Output of a DFT surrogate (not first-principles results)

Au7N10I [P-31m] (at 300 kelvin) was studied in ML-DFT (r2SCAN), where its κ_lat without phonon-isotope scattering equals 4.0 W m-1 K-1.

MgPtTeO6 [P4_2nm] (at 300 kelvin) was studied in ML-DFT (r2SCAN), where its κ_lat without phonon-isotope scattering equals 27.3 W m-1 K-1.

Within ML-r²SCAN+U, Fr3WF8 [I-42m] (at 300 kelvin) is found to have a κ_lat without phonon-isotope scattering of 0.56 W m-1 K-1.

Within ML-DFT (r2SCAN), Li5AlGe3P4 [Pmmn] (at 300 kelvin) is found to have a κ_lat without phonon-isotope scattering of 3.8 W m-1 K-1.

Ag2PdO3 [P6_3cm] (temperature: 300) was studied in ML-DFT (r2SCAN), where its average lattice thermal conductivity κ_L at 300 K without isotope scattering (Boltzmann transport equation, r2SCAN) equals 2.91 W m-1 K-1.

Within ML-r²SCAN+rVV10, Zr2Sn4H12C17O17 [P-3] (at 300 kelvin) is found to have a κ_lat without phonon-isotope scattering of 1.14 W m-1 K-1.

Within ML-DFT (r2SCAN), MgZn2Se3 [Cc] is found to have an average lattice thermal conductivity κ_L at 300 K without isotope scattering (Boltzmann transport equation, r2SCAN) of 12.0 W m-1 K-1.

VCF6 [P-1] (at 300 kelvin) was studied in ML-r²SCAN+U+rVV10, where its κ_lat without phonon-isotope scattering equals 3.5 W m-1 K-1.

Within ML-DFT (r2SCAN), gallium orthoborate [R-3c] (at 300 kelvin) is found to have a κ_lat without phonon-isotope scattering of 17.5 W m-1 K-1.

Within ML-r²SCAN+rVV10, Al2Si2Se7 [C2] (temperature: 300) is found to have an average lattice thermal conductivity κ_L at 300 K without isotope scattering (Boltzmann transport equation, r2SCAN) of 4.7 W m-1 K-1.

La3Ga3Ag2Se5O5 [Pbca] (temperature: 300) was studied in ML-r²SCAN+rVV10, where its average lattice thermal conductivity κ_L at 300 K without isotope scattering (Boltzmann transport equation, r2SCAN) equals 0.86 W m-1 K-1.

Re2SeTe3 [P-42_1m] was studied in ML-DFT (r2SCAN), where its average lattice thermal conductivity κ_L at 300 K without isotope scattering (Boltzmann transport equation, r2SCAN) equals 7.6 W m-1 K-1.

Within ML-r²SCAN+rVV10, K2NaAlAs2 [Ibam] is found to have an average lattice thermal conductivity κ_L at 300 K without isotope scattering (Boltzmann transport equation, r2SCAN) of 2.53 W m-1 K-1.

MnHfTe3 [P21/m] (at 300 K) was studied in ML-r²SCAN+rVV10, where its κ_lat without phonon-isotope scattering equals 1.74 W m-1 K-1.

Na2BeB2O5 [P2_1] was studied in ML-DFT (r2SCAN), where its average lattice thermal conductivity κ_L at 300 K without isotope scattering (Boltzmann transport equation, r2SCAN) equals 2.97 W m-1 K-1.

Within ML-DFT (r2SCAN), YZr6ScN10 [I2_13] (at 300 kelvin) is found to have a κ_lat without phonon-isotope scattering of 6.0 W m-1 K-1.

Within ML-DFT (r2SCAN), RaLa2PtO5 [P4/mbm] (at 300 kelvin) is found to have a κ_lat without phonon-isotope scattering of 2.66 W m-1 K-1.

dimagnesium titanate [C2/m] was studied in ML-DFT (r2SCAN), where its average lattice thermal conductivity κ_L at 300 K without isotope scattering (Boltzmann transport equation, r2SCAN) equals 9.3 W m-1 K-1.

Na6WP4 [P6_3mc] was studied in ML-DFT (r2SCAN), where its average lattice thermal conductivity κ_L at 300 K without isotope scattering (Boltzmann transport equation, r2SCAN) equals 1.87 W m-1 K-1.

CuGeF6 [P-1] (at 300 kelvin) was studied in ML-DFT (r2SCAN), where its κ_lat without phonon-isotope scattering equals 5.1 W m-1 K-1.

Within ML-DFT (r2SCAN), Ba2Pr3O3F7 [C2/c] is found to have an average lattice thermal conductivity κ_L at 300 K without isotope scattering (Boltzmann transport equation, r2SCAN) of 2.26 W m-1 K-1.

Within ML-r²SCAN+rVV10, LiIn3GaP3TeS [C2] is found to have an average lattice thermal conductivity κ_L at 300 K without isotope scattering (Boltzmann transport equation, r2SCAN) of 9.0 W m-1 K-1.

MgCdSi2Sb4 [I-4] was studied in ML-DFT (r2SCAN), where its average lattice thermal conductivity κ_L at 300 K without isotope scattering (Boltzmann transport equation, r2SCAN) equals 7.3 W m-1 K-1.

Within ML-r²SCAN+rVV10, CsSn7P15 [R3m] (temperature: 300) is found to have an average lattice thermal conductivity κ_L at 300 K without isotope scattering (Boltzmann transport equation, r2SCAN) of 4.0 W m-1 K-1.

Within ML-DFT (r2SCAN), CuZn2GaSe4 [I-42m] is found to have an average lattice thermal conductivity κ_L at 300 K without isotope scattering (Boltzmann transport equation, r2SCAN) of 9.8 W m-1 K-1.

La3PdO6 [R-3] (at 300 kelvin) was studied in ML-DFT (r2SCAN), where its κ_lat without phonon-isotope scattering equals 5.1 W m-1 K-1.

AgLa3O5 [Pna2_1] (at 300 kelvin) was studied in ML-DFT (r2SCAN), where its κ_lat without phonon-isotope scattering equals 1.58 W m-1 K-1.

Na2BaGeO4 [I-42m] was studied in ML-DFT (r2SCAN), where its average lattice thermal conductivity κ_L at 300 K without isotope scattering (Boltzmann transport equation, r2SCAN) equals 2.53 W m-1 K-1.

Hf3WN6 [Ibca] was studied in ML-DFT (r2SCAN), where its average lattice thermal conductivity κ_L at 300 K without isotope scattering (Boltzmann transport equation, r2SCAN) equals 7.7 W m-1 K-1.

lithium silicofluoride [P321] (at 300 kelvin) was studied in ML-DFT (r2SCAN), where its κ_lat without phonon-isotope scattering equals 2.77 W m-1 K-1.

sodium uranate(V) [Pnma] (at 300 kelvin) was studied in ML-r²SCAN+U, where its κ_lat without phonon-isotope scattering equals 4.0 W m-1 K-1.

Within ML-DFT (r2SCAN), AlTa2O6 [P2_1/c] (temperature: 300) is found to have an average lattice thermal conductivity κ_L at 300 K without isotope scattering (Boltzmann transport equation, r2SCAN) of 9.0 W m-1 K-1.